* tetragonal ZnGeAs2 (110) with an orthorhombic OsAs2 (010) overlayer: ML-r²SCAN+rVV10 (remark: this method failed a lab check) work of separation 1.4 J/m²
* P63/mmc Ta4AlC3(0001) on P3221 SiO2(10-10): ML-r²SCAN+rVV10 (remark: this method failed a lab check) work of separation 3.4 J/m²
* P42/nmc ZrO2(001) on Pmn21 Ag3AsS4(010): ML-r²SCAN+rVV10 (remark: this method failed a lab check) work of separation 0.5 J/m²
* I4/mmm La2BiO2(101) on Ia-3 In2O3(100): ML-r²SCAN+rVV10 (remark: this method failed a lab check) work of separation 2.1 J/m²
* tetragonal PtS (100) with a hexagonal Co (0001) overlayer: ML-r²SCAN+rVV10 (remark: this method failed a lab check) work of separation 2.6 J/m²
* orthorhombic La2TiO5 (001) with a tetragonal Bi2OS2 (001) overlayer: ML-r²SCAN+rVV10 (remark: this method failed a lab check) work of separation 0.7 J/m²
* bcc Nb (100) with a rhombohedral CaPdF6 (01-12) overlayer: ML-r²SCAN+rVV10 (remark: this method failed a lab check) work of separation 5.8 J/m²
* tetragonal Si3Ge (112) [diamond structure (110)] with a cubic CdS (110) overlayer: ML-r²SCAN+rVV10 (remark: this method failed a lab check) work of separation 1.7 J/m²
* cubic C (100) with a β-Ta2N (10-10) overlayer: ML-r²SCAN+rVV10 (remark: this method failed a lab check) work of separation 4.8 J/m²
* Fm-3m NbN(100) on I-42d AgAlS2(110): ML-r²SCAN+rVV10 (remark: this method failed a lab check) work of separation 1.1 J/m²
* trigonal La2O3 (0001) with a CsCl-type PrHg (110) overlayer, lattice match 2: ML-r²SCAN+rVV10 (remark: this method failed a lab check) work of separation 1.2 J/m²
* hexagonal SrAg5 (0001) with a cubic ZrB12 (100) overlayer: ML-r²SCAN+rVV10 (remark: this method failed a lab check) work of separation 2.2 J/m²
* cubic Si (100) with a tetragonal K2PdCl4 (001) overlayer: ML-r²SCAN+rVV10 (remark: this method failed a lab check) work of separation 0.3 J/m²
* D03 Fe3Si (111) with a rhombohedral Y2C (0001) overlayer: ML-r²SCAN+rVV10 (remark: this method failed a lab check) work of separation 2.9 J/m²
* fluorite-type HgF2 (111) with an orthorhombic TiSi (001) overlayer: ML-r²SCAN+rVV10 (remark: this method failed a lab check) work of separation 2.8 J/m²
* R-3m NaErS2(0001) on P31c Si3N4(10-10): ML-r²SCAN+rVV10 (remark: this method failed a lab check) work of separation 1.3 J/m²
* hexagonal MnTe (0001) with a cubic YbHg (110) overlayer: ML-r²SCAN+rVV10 (remark: this method failed a lab check) work of separation 1.2 J/m²
* cubic Na2Se (111) with a delafossite PtCoO2 (11-20) overlayer: ML-r²SCAN+rVV10 (remark: this method failed a lab check) work of separation 1.0 J/m²
* Im-3m Li(110) on C2/c Y2SiO5(10-1): ML-r²SCAN+rVV10 (remark: this method failed a lab check) work of separation 1.1 J/m²
* hexagonal MoTe2 (0001) with an antiperovskite Sr3BiN (110) overlayer: ML-r²SCAN+rVV10 (remark: this method failed a lab check) work of separation 0.5 J/m²
* tetragonal AlInP2 (001) [zincblende (100)] with a cubic Cu3Au (100) overlayer: ML-r²SCAN+rVV10 (remark: this method failed a lab check) work of separation 1.9 J/m²
* monoclinic ZnWO4 (110) with a tetragonal Ba2HfS4 (001) overlayer: ML-r²SCAN+rVV10 (remark: this method failed a lab check) work of separation 0.8 J/m²
* cubic GaAs (110) with a trigonal La2O2Se (01-11) overlayer: ML-r²SCAN+rVV10 (remark: this method failed a lab check) work of separation 0.6 J/m²
* cubic ZnAl2O4 (110) with a rock-salt LiI (110) overlayer: ML-r²SCAN+rVV10 (remark: this method failed a lab check) work of separation 1.0 J/m²
* I-4 ZnIn2Se4(001) on I-42d CuInS2(101), fit 2: ML-r²SCAN+rVV10 (remark: this method failed a lab check) work of separation 0.8 J/m²
* hexagonal SrTa4O11 (10-12) with a trigonal MgAl2C2 (10-11) overlayer: ML-r²SCAN+rVV10 (remark: this method failed a lab check) work of separation 1.7 J/m²
* cubic Lu2O3 (110) with a cubic SrF2 (111) overlayer: ML-r²SCAN+rVV10 (remark: this method failed a lab check) work of separation 1.1 J/m²
* cubic AlP (100) with a rhombohedral RbNdS2 (10-14) overlayer: ML-r²SCAN+rVV10 (remark: this method failed a lab check) work of separation 1.0 J/m²
* CsCl-type NdZn (110) with a hexagonal Zr3Al3C5 (0001) overlayer: ML-r²SCAN+rVV10 (remark: this method failed a lab check) work of separation 2.3 J/m²
* orthorhombic BaTiO3 (100) with an orthorhombic PbZrO3 (001) overlayer: ML-r²SCAN+rVV10 (remark: this method failed a lab check) work of separation 2.5 J/m²
* wurtz-stannite Cu2CdSiS4 (010) with a cubic AlP (110) overlayer: ML-r²SCAN+rVV10 (remark: this method failed a lab check) work of separation 0.6 J/m²
* orthorhombic Ag2SiO3 (001) with a rock-salt InTe (100) overlayer: ML-r²SCAN+rVV10 (remark: this method failed a lab check) work of separation 1.2 J/m²